# Learned estimates of DFT results for real and hypothetical materials (not calculations)

Task: estimate the ML-r2SCAN result for Ca4Cu3Ga in Pmm2, no. 25.
Answer: elastic modulus c66 24 GPa

Q: What does ML-r2SCAN give for HfSn3Pt4 in I4/mmm, no. 139?
A: The elastic modulus c66 is 58 GPa.

Task: estimate the ML-r2SCAN result for Pb(CdF2)5(AsF6)2 in Fmmm, no. 69.
Answer: elastic modulus c66 13 GPa

Task: estimate the ML-r2SCAN result for Mg4MnRh5 in P4/mmm, no. 123.
Answer: elastic modulus c66 91 GPa

Task: estimate the ML-r²SCAN+rVV10 result for Zn2Sn2SbAs3 in C2, no. 5.
Answer: elastic modulus c66 41 GPa

Task: estimate the ML-r2SCAN result for Y15Cr5Cu6Pd4 in P4/mmm.
Answer: elastic modulus c66 36 GPa

Task: estimate the ML-r²SCAN+U result for Nd4MgCo2NiO12 in P2_1/c, no. 14.
Answer: elastic modulus c66 91 GPa

Task: estimate the ML-r²SCAN+U+rVV10 result for Ca4In2BrClO6 in Pc, no. 7.
Answer: elastic modulus c66 44 GPa